Approximate values from a learned model for materials that may not exist:

Li2ZnPtPb2O8 (P212121), (010) surface; ML-RPBE; ΔE_H (RPBE): -1.6 eV